| Compound | Space group | Theory | Remark | Result |
|---|---|---|---|---|
| 51.9Al2O3·45MgO·3.1Y2O3 glass | - | ML-r²SCAN+rVV10 | a learned potential made the glass | material density 3.2 g/cm3 |
| AgBiP2Se6 homobilayer | - | ML-r²SCAN+rVV10 | this method failed a lab check | work of separation 0.26 J m-2 |
| film of YAu on Ge (110) | - | ML-r²SCAN with HSE06 band edges | this method failed a lab check | electron barrier height 0.5 eV |
| Ag8Zn2In | C2/m | ML-r2SCAN meta-GGA | - | bulk modulus B 98 GPa |